TaF3 in C2/m
functional: ML-r2SCAN+rVV10
formation enthalpy: -3.02 eV/atom

Lu6Sn4O17 in P2/c, neutral Sn vacancy, Sn-rich
functional: ML-r2SCAN meta-GGA
E_f: 9.85 eV

GaScSr2S5 in Cmc21, P incorporated on the S sublattice
functional: ML-r2SCAN with HSE06 band edges
remark: further charges may be stable
ε(-/0) − E_v: 1.15 eV

SiGe(110) covered by Mo2C
functional: ML-r2SCAN meta-GGA
interfacial energy: 1.36 J/m^2

Fd-3m La2Zr2O7(110) on F-43m InP(100), fit 2
functional: ML-r2SCAN+rVV10 with HSE06 band edges
VBM of the film relative to the substrate: -2.69 eV

amorphous Mg59Sb41 oxynitride with 19% N
functional: ML-r2SCAN meta-GGA
remark: a learned potential made the glass
estimated band gap E_g including band-tail states: 2.40 eV

Pt3PdSe6O2 in P-3m1
functional: ML-r2SCAN+rVV10
formation enthalpy: -0.50 eV/atom

CaMg4In2 in P4/mmm
functional: ML-r2SCAN meta-GGA
plasma frequency ω_p: 4.67 eV

La(21-30) in P63/mmc
functional: ML-RPBE
ΔE_OOH* (RPBE): 1.62 eV

Zn3MgS4 in P-43m, Al incorporated on the Zn sublattice
functional: ML-HSE06 hybrid DFT
remark: further charges may be stable
ε(0/+) − E_v: 3.55 eV

amorphous Ge20Se44Si14Te22
functional: an ML model of a learned potential
density ρ: 4.12 g cm⁻³

cubic Ir(111) contact on tetragonal ZnGa2Se4(100)
functional: ML-r2SCAN+rVV10 with HSE06 band edges
remark: this method failed a lab check
electron Schottky barrier: 1.57 eV

β-NaFeO2-structured MgSiN2(100) with a Pt(001) overlayer
functional: ML-r2SCAN+rVV10 with HSE06 band edges
electron Schottky barrier: 3.65 eV

Sn3Ag4Se8 in C2/m
functional: ML-r2SCAN meta-GGA
estimated band gap: 0.00 eV

MnBi2YO6(-111) in P1, from the bulk band edges
functional: ML-HSE06 hybrid DFT
ionization energy: 5.70 eV

C7H9AuBr2O in C2/m
functional: ML-r2SCAN+rVV10
estimated band gap: 1.86 eV

Cmce CoGe2(201) on Pm-3m FeCo(110)
functional: ML-r2SCAN+rVV10
remark: this method failed a lab check
separation work: 3.49 J/m^2

SrBeSn2N4 in I-4
functional: ML-r2SCAN+rVV10
estimated band gap: 1.27 eV

Cd5Zn2Te5Se2 in C2
functional: ML-r2SCAN+rVV10
direction-averaged phonon thermal conductivity of the isotopically pure crystal at 300 K from the Boltzmann transport equation with r2SCAN: 3.3 W/(m·K)

Sn2Ni4Sr in I4/mcm
functional: ML-r2SCAN meta-GGA
plasma frequency ω_p: 3.46 eV

amorphous Ti0.44Ba0.29Si0.27OxNy (N/(N+O) = 0.48)
functional: ML-r2SCAN with HSE06's shift
remark: a learned potential made the glass; this method failed a lab check
estimated Tauc gap energy E_T: 3.28 eV

Co3Mn2Si(11-24) in P63/mmc
functional: an ML model of the study of adsorption in HSE06 (starting from r2SCAN's structures)
hydrogen adsorption energy calculated with the HSE06 hybrid functional: -0.82 eV

Ag4Sr2P3 in I-4m2
functional: ML-r2SCAN meta-GGA
estimated band gap: 0.00 eV

diamond(111) covered by Nb
functional: ML-r2SCAN meta-GGA
interfacial energy: 2.57 J/m^2

SnRhMn2 in P4/mmm
functional: ML-r2SCAN meta-GGA
K_0: 117 GPa

Sn10Cd20C2N3 in P-4
functional: ML-r2SCAN meta-GGA
plasma frequency ω_p: 2.68 eV

BePt4Ta(100) in P1
functional: an ML model of the study of adsorption in HSE06 (starting from r2SCAN+rVV10's structures)
HSE06 adsorption energy of CO: -1.51 eV

ScO2H in P21/m
functional: ML-HSE06 hybrid DFT
remark: without LO-TO splitting
ω_max(Γ): 3699 cm-1

PdBaS2F in Pnma
functional: ML-HSE06+D3
estimated band gap: 0.06 eV

Y2SiTe4 in R-3m
functional: ML-r2SCAN meta-GGA
estimated band gap: 1.16 eV

RbNa3Ga2Sb12 in P-1, (01-2) surface, from the bulk band edges
functional: ML-HSE06 hybrid DFT
ionization energy: 4.28 eV

Ti2Pb2N in R-3m, (0001) surface
functional: ML-vdW-DF-cx
E_vac − E_F: 4.47 eV